Formula  Symmetry  System  Theory  Remark  (+/0) defect level above the top of the valence band [eV]
Rb2MnO2  Immm, #71  Mn_i  ML-HSE06  further charges may be stable  2.2